These notes report only estimates from a machine-learned model of what the named methods would give, not calculations or measurements. Some random noise has been added.

Modelling a Nb interstitial neighboring Si-site O (Nbᵢ–O_{Si}) in zinc-blende Si₀.₅Ge₀.₅ (ordered mixed crystal) with ML-HSE, one finds that the pair binding energy (positive if bound) for neutral pair from neutral constituents is about 2.6 eV.
The ML-HSE binding energy of the complex for neutral defects (positive = bound) for Ti on Ge's site next to interstitial N in diamond-cubic Ge (Fd-3m) is 2.3 eV.
This section concerns a cluster of two As substituted next to a vacancy in Si with one Ag atom in an interstitial position attached, whose sequential binding energy (energy with which the preformed neutral cluster holds one further neutral interstitial) in ML-HSE is 3.7 eV.
The ML-HSE result for the incremental interstitial binding energy of vanadium at an interstitial site added to a vacancy decorated with two S on adjacent substitutional sites in Si-I (remark: all defects neutral) is 2.4 eV.
ML-HSE | Mn on Si's site next to Y on Si's site in zinc-blende SiGe (F-43m, an ordered alloy) | association energy (> 0 is attractive) for neutral pair from neutral constituents | 1.04 eV
Applied to interstitial Cl neighboring a substitutional Cd atom in silicon, ML-HSE gives the binding energy Eb for neutral pair from neutral constituents (> 0 is attractive) as 1.4 eV.
For a single Ti interstitial held at the Mg3V complex in Si-I, the trapping energy (energy released when the neutral cluster binds one more neutral interstitial) at the ML-HSE level of theory is 2.0 eV.
Q: What is the ML-HSE binding energy Eb for neutral pair from neutral constituents (positive = bound) for Ga on Si's site next to interstitial Cr in zinc-blende SiGe (F-43m, an ordered alloy)? A: 1.38 eV.
Evaluating the binding energy (positive if they attract) (between neutral defects) for Pt in an interstitial position adjacent to Sc in an interstitial position in zinc-blende SiGe (an ordered alloy) with ML-HSE gives 0.7 eV.
Applied to Nb on Si's site next to interstitial Pt in zinc-blende SiGe (F-43m, an ordered alloy), ML-HSE gives the E_bind (neutral pair from neutral constituents, positive = bound) as 1.9 eV.
ML-HSE predicts the complex binding energy (neutral defects, positive means attraction) for a complex of an interstitial niobium atom and an interstitial zinc atom in zinc-blende Si0.5Ge0.5 (#216, modeled as an ordered alloy) to be about 0.99 eV.
The E_bind (neutral defects, positive = bound) that ML-HSE assigns to zinc substituting for silicon next to a tantalum interstitial in zinc blende Si0.5Ge0.5 (ordered alloy) is 1.9 eV.
When Mg on Ge's site next to interstitial Hf in zinc-blende SiGe (F-43m, an ordered alloy) is treated with ML-HSE, the pair binding energy for neutral defects (> 0 is attractive) is 2.5 eV.
The table lists the ML-HSE pair binding energy for neutral pair from neutral constituents (positive if bound) for H$_{Ge}$-Mg$_{Si}$ in zinc-blende SiGe (alloy in an ordered configuration) as 2.0 eV.
We report the ML-HSE binding energy of the added interstitial for Si containing a single Al interstitial attached to a monovacancy with two As substituted in its first shell (remark: all defects neutral) as 5.3 eV.
